{"compound": "Ni₄B₃ contact on InP(110)", "method": "ML-r2SCAN meta-GGA", "specific interface energy γi [J m⁻²]": 1.13}
{"compound": "Cr₃Ga contact on α-Ga₂O₃(0001)", "method": "ML-r2SCAN meta-GGA", "specific interface energy γi [J m⁻²]": 1.91}
{"compound": "solid solution of nickel in ruthenium at a temperature of 600 K", "method": "ML-r2SCAN meta-GGA", "free energy of solute segregation to grain boundaries [eV]": -0.38}
{"compound": "interface of CdS₀.₁₂₅Te₀.₈₇₅ with Hg₀.₂₅Cd₀.₇₅S₀.₀₆₂₅Te₀.₉₃₇₅ on a (001) CdTe substrate", "method": "ML-HSE06 + SOC", "remark": "this method failed a lab check", "conduction band offset of Hg₀.₂₅Cd₀.₇₅S₀.₀₆₂₅Te₀.₉₃₇₅ with respect to CdS₀.₁₂₅Te₀.₈₇₅ [eV]": -0.25}
{"compound": "ZrPdH", "space_group": "Pmma, no. 51", "system": "(100) facet", "method": "ML-r2SCAN meta-GGA", "surface formation energy [J m⁻²]": 1.61}
{"compound": "amorphous Se₀.₄₇As₀.₂₂Te₀.₁₉Sb₀.₁₂", "method": "ML-r2SCAN+rVV10", "remark": "a learned potential made the glass", "per-atom formation energy [eV per atom]": -0.03}
{"compound": "Sc2O2BrCl", "space_group": "Pmm2", "method": "ML-r2SCAN meta-GGA", "ε∞ (r2SCAN)": 3.71}
{"compound": "CuAu3Te4", "space_group": "P-43m", "method": "ML-r2SCAN+rVV10", "K0 [GPa]": 65}
{"compound": "LuScInBO₆", "space_group": "P1̄, no. 2", "method": "ML-PBE0", "static k value": 14.2}
{"compound": "amorphous lanthanum silicon yttrium oxynitride (La₀.₆₆Si₀.₂₁Y₀.₁₃O₁.₀₁₄N₀.₃₉₄)", "method": "ML-HSE06 hybrid DFT", "remark": "a learned potential made the glass", "estimated bandgap energy with band tails included [eV]": 3.62}
{"compound": "La₈Ru₃Ir₂", "space_group": "P1, no. 1", "method": "ML-r2SCAN meta-GGA", "plasma energy [eV]": 1.65}
{"compound": "Nb₅Cu₄Si₄", "space_group": "I4/m, no. 87", "system": "(310) facet", "method": "ML-r2SCAN meta-GGA", "surface formation energy [J m⁻²]": 2.33}
{"compound": "cesium tetratitanate (Cs₂Ti₄O₉)", "space_group": "C2/m, no. 12", "method": "ML-r2SCAN meta-GGA", "isotopically pure average lattice thermal conductivity at room temperature (r2SCAN, BTE) [W/m·K]": 2.45}
{"compound": "La₃AgSnSe₇", "space_group": "P6₃, no. 173", "method": "ML-r2SCAN+rVV10", "hole effective mass mp* [m₀]": 1.09}
{"compound": "P4/mmm K₂PtCl₄(111) on Im3̄m W(110), coincidence cell 2", "method": "ML-r2SCAN+rVV10", "remark": "this method failed a lab check", "separation work [J m⁻²]": 1.57}
{"compound": "Th₃Au₃Pb₄", "space_group": "Cmme, no. 67", "system": "(110) facet", "method": "ML-r2SCAN meta-GGA", "surface formation energy [J m⁻²]": 0.88}
{"compound": "Ba₆IrAgAu₂", "space_group": "R3, no. 146", "method": "ML-r2SCAN meta-GGA", "estimated band gap [eV]": 0.00}
{"compound": "SrErCuS₃", "space_group": "Cmcm, no. 63", "system": "neutral Sr vacancy, μ_Sr at the Sr-rich limit", "method": "ML-r2SCAN meta-GGA", "formation energy [eV]": 5.70}
{"compound": "F₇C₂", "space_group": "P1̄, no. 2", "method": "ML-r2SCAN meta-GGA", "E_f [eV per atom]": -1.91}
{"compound": "K₄MgZnSi₂", "space_group": "C2/m, no. 12", "method": "ML-r2SCAN meta-GGA", "hole effective mass mp* [m₀]": 1.44}
{"compound": "P6₃/mmc AgAlO₂(101̄0)/R3̄m TlSbTe₂(101̄4) junction", "method": "ML-r2SCAN+rVV10 with HSE06 band edges", "valence band offset of AgAlO₂ with respect to TlSbTe₂ [eV]": -2.11}
{"compound": "ZrOs2 on ZnSe(110)", "method": "ML-r2SCAN meta-GGA", "specific interface energy γi [J m⁻²]": 0.59}
{"compound": "amorphous Hf₀.₉Mg₀.₁Ox", "method": "ML-r2SCAN meta-GGA", "remark": "a learned potential made the glass", "dielectric constant κ (static)": 18.8}
{"compound": "YAu₃Zn₂", "space_group": "P6₃/mmc, no. 194", "method": "ML-GGA-PBEsol", "bulk resistivity at room temperature [μΩ cm]": 17.9}